Neural-network predictions for known or invented materials (not calculations):

AgPtScO4 (Imma, no. 74)
functional: ML-r2SCAN
r2SCAN electronic dielectric constant: 6.39

Mn2V4Cd3O12 (R-3m, no. 166)
functional: ML-G0W0 with spin-orbit coupling
predicted energy gap: 1.48 eV